Estimates, from a fitted model

# ML-estimated atomic volume [Å³]; ML-estimated melting point [K]; ML-estimated shear modulus [GPa]; ML-estimated highest phonon frequency [cm-1]; ML-estimated modulus of compression [gigapascals]
SRe4O15 14.7 820 27.5 1200 46.8
LiLa2Sn17 27 770 20.1 195 51
ZnLi7O7C5 10.5 970 27.6 1589 49.0
YLi7Si2Te3O18 10.6 1400 56 917 101
Ta3Al2As4O3 15.5 1700 65 603 127
GaTe0.06Se0.94 25 1200 19.0 306 34.6
KH3O2 10.5 520 12.4 3489 21.4
CsC2B7O6 13.1 1200 36.5 1791 45.2
CdCeAsS 25 1700 30.3 268 65
tantalum germanide Ta3Ge 17.1 2500 81 205 200
BaTiP2O8 13.8 1500 44.5 1194 59
calcium europium copper arsenide Ca0.05Eu6.95Cu44As23 (Fm-3m, #225) 15.7 1200 30.8 250 89
mercury lead oxide HgPb7O12 15.5 1100 33.3 591 94
MnKNO2 (P2_1/c, #14) 15.5 910 18.7 1214 38.7
SnPt2Si 17.0 1400 59 353 167
Lu-Tl compound LuTl 25 1500 19.0 104 63
I4/mmm Na4Nb11In2O20F 12.6 1900 73 740 146
rubidium bismuth fluoride RbBi4F13 14.8 900 23.2 482 43.9
Er-Os compound Er11Os4 25 1600 31.1 180 75
calcium hafnium scandium oxide Ca2HfSc2O7 12.3 2400 86 747 151
NiO2 (nickel dioxide) 9.8 1300 55 653 75
Ba-Li-In-Pb compound BaLiIn1.5Pb0.5 30 1100 19.6 267 31.4
HoVSn 22 1800 42.0 222 83
SnBaAs2Se3O14 15.0 1100 25.7 929 40.1
FePH4Tl2O4 13.7 700 13.8 2479 30.2
nickel copper hydride Ni0.1Cu0.9H 8.1 770 35.5 1246 85
Mg2CsAs3O10 14.3 1300 37.1 1008 63
barium indium phosphide Ba3InP3 (Pnma, #62) 31 1500 22.2 279 37.9
sodium vanadium selenide NaVSe2 20 1400 30.5 290 55
MgNa2AsO4F (Pbcn, #60) 12.4 1300 38.1 965 65
zirconium nickel arsenide ZrNi4As2 13.3 1600 67 293 170
Be7P2H8O16 8.8 990 36.9 2816 54